Output of a DFT surrogate for materials that may not exist.

When Na3In4Si6Ag8 (P-62m) is calculated with ML-r²SCAN+rVV10, the shear modulus of elasticity is 26.8 GPa.
When rhombohedral AlF3(11-20) covered by cubic VN(100) is calculated with ML-r²SCAN+rVV10 with HSE06 band edges (remark: this method failed a lab check), the φ_Bn is 2.34 eV.
We ran ML-r²SCAN+rVV10 on 2L-RuBr3 (remark: this method failed a lab check) and found that its W_sep is 0.230 J m⁻².
When HfSiO4 with a TiLa metal gate is calculated with ML-DFT-r2SCAN (remark: a learned potential made the glass; this method failed a lab check), the Φ_m,eff is 3.67 eV.